Machine-learning estimates for materials that may not exist (not simulated directly).

crystal & method & valence offset (film less substrate) [eV] \\
\hline
Ca$_4$As$_2$O(001) on top of CaUO$_4$(11$\bar{2}$0) & ML-r²SCAN+rVV10 with HSE06 band edges & 2.95 \\
Cmc21 Zn2PN3(100) on Cmcm Ta3N5(001) & ML-r²SCAN+rVV10 with HSE06 band edges & -0.23 \\